Estimates from a network trained on simulations for possibly hypothetical materials (not first-principles results)

crystal & functional & remark & p-type barrier height [eV] \\
\hline
Fm-3m Al(111) on I-4 CdIn2Se4(100) & ML-r²SCAN+rVV10 with HSE06 band edges & this method failed a lab check & 1.5 \\
PtSi(100) contact on Sr$_2$NBr(10$\bar{1}$4) & ML-r²SCAN+rVV10 with HSE06 band edges & this method failed a lab check & 1.7 \\
Ti$_3$Se$_4$(10$\bar{1}$0) contact on CuSbS$_2$(001) & ML-r²SCAN+rVV10 with HSE06 band edges & this method failed a lab check & 1.0 \\
MgCu$_2$(110) contact on InSb(111)A & ML-r²SCAN+rVV10 with HSE06 band edges & this method failed a lab check & 0.2 \\